In place of calculations or measurements, all entries below give a machine-learned model's estimate of what the named method would yield. Some random noise has been added.

What does ML-estimated DFT (r2SCAN) give for the dopant segregation energy (positive if the dopant prefers the semiconductor interior to every interface site) of interstitial N at an interface site in the Hf4CuSi4/Si(100) stack (remark: an idealized interface)? -2.2 eV.
Q: What is the ML-estimated DFT (r2SCAN) interfacial segregation energy (energy at the preferred interface site, taking the semiconductor interior as zero) for As substituting for Ge located at the Ge(100)/CaSi (CrB type) boundary (remark: an idealized interface)? A: -1.1 eV.
Q: What is the ML-estimated DFT (r2SCAN) best-site segregation energy for one Fe atom in an interstitial position located at the Ge(110)/Hf3Ge2 (U3Si2 type) boundary (remark: an idealized interface)? A: -2.4 eV.
For one N atom in an interstitial position sitting between the alpha-FeSi2 film and the SiGe(100) surface (remark: an idealized interface), the ML-estimated DFT (r2SCAN) dopant segregation energy (positive if the dopant prefers the semiconductor interior to every interface site) is -1.6 eV.
The ML-estimated DFT (r2SCAN) number for the segregation energy per atom (most stable interface position minus a position inside the semiconductor) of Hf at an interstitial site at the interface of Mg on Si(111) (remark: an idealized interface) is -1.3 eV.
With exchange and correlation described by ML-estimated DFT (r2SCAN), the dopant segregation energy (best interface site relative to the semiconductor interior, negative if the interface is preferred) for the BaGe6/Si(100) heterointerface hosting the Na interstitial (remark: an idealized interface) is -2.31 eV.
Within the ML-estimated DFT (r2SCAN) approximation, the interface segregation energy (lowest-energy interface site minus semiconductor bulk site) for an interface between amorphous Nb2O5 and Si(100) containing an extra Na atom between lattice sites (remark: an idealized interface; a learned potential made the glass) takes the value -3.76 eV.
For the dopant segregation energy (best interface site relative to the semiconductor interior, negative if the interface is preferred) for In substituting for Si in the interfacial region of amorphous Hf0.5Zr0.5O1.45N0.36/Si(100) (remark: an idealized interface; a learned potential made the glass), the ML-estimated DFT (r2SCAN) value is -0.2 eV.
The ML-estimated DFT (r2SCAN) functional places the interface segregation energy for Mg substituting for Si at the interface of HfGe2 on Si(110) (remark: an idealized interface) at about -2.6 eV.
In the case of the Cr_i defect at an interface site in the CoSi/Si(110) stack (remark: an idealized interface), the interface segregation energy (lowest-energy interface site minus semiconductor bulk site) from ML-estimated DFT (r2SCAN) is -2.1 eV.
The energy of segregation (dopant at the optimal interface site minus dopant in the semiconductor) obtained with ML-estimated DFT (r2SCAN) for one Mg atom in place of a host Ge atom placed at the La3Se4 (relaxed from COD 1537932)-on-Ge(100) interface (remark: an idealized interface) is -2.0 eV.
The entry for one Zn atom in an interstitial position placed at the YGe-on-Si(111) interface (remark: an idealized interface) records the ML-estimated DFT (r2SCAN) interface segregation energy (lowest-energy interface site minus semiconductor bulk site) as -1.5 eV.
Our ML-estimated DFT (r2SCAN) estimate of the segregation energy (negative when the best interface site is more stable than a site inside the semiconductor) for substitutional Mg at the buried interface of amorphous TiO2-covered Ge(100) (remark: an idealized interface; a learned potential made the glass) is about -2.3 eV.
Density functional theory with ML-estimated DFT (r2SCAN) puts the segregation energy (final minus initial energy as the dopant leaves the semiconductor interior for the best interface site) for Mo at an interstitial site at the SiGe(110) face beneath a layer of VPt (remark: an idealized interface) at -2.5 eV.
Note that the ML-estimated DFT (r2SCAN) segregation energy (dopant energy at the best interface site minus that inside the semiconductor) for a substitutional Sb atom at the interface between YRh5 and Si(110) (remark: an idealized interface) is about -1.56 eV.
If you need the interface segregation energy for an interstitial Nb atom in the interfacial region of YAu/Si(110) (remark: an idealized interface), ML-estimated DFT (r2SCAN) gives -2.20 eV.
Our ML-estimated DFT (r2SCAN) estimate of the interface segregation energy (referenced to the dopant inside the semiconductor, negative if the best interface site attracts it) for interstitial Cl placed at the HfSi2-on-SiGe(100) interface (remark: an idealized interface) is -4.09 eV.
The ML-estimated DFT (r2SCAN) functional places the segregation energy (dopant energy at the best interface site minus that inside the semiconductor) for Se substituting for Si at the buried interface of Co (hcp)-covered SiGe(110) (remark: an idealized interface) at -2.3 eV.
